Estimated by a model fitted to DFT

{"formula": "β-Ga2O3", "sg": "C2/m", "case": "complex of C replacing a Ga atom and a Cu_i interstitial", "xc": "ML-estimated HSE06", "remark": "shallow levels aren't counted", "thermodynamic +2/0 level above the valence band [eV]": 3.28}
{"formula": "monoclinic ZrO2", "sg": "P21/c", "case": "Ba on Zr's site next to F on O's site", "xc": "ML-HSE06", "remark": "shallow levels aren't counted", "position of the +2/+1 level above the VBM [eV]": 0.51}
{"formula": "monoclinic HfO2", "case": "H interstitial beside Si in place of one O atom", "xc": "ML-HSE06", "remark": "shallow levels aren't counted", "ε(-1/-3) above the valence band maximum [eV]": 4.89}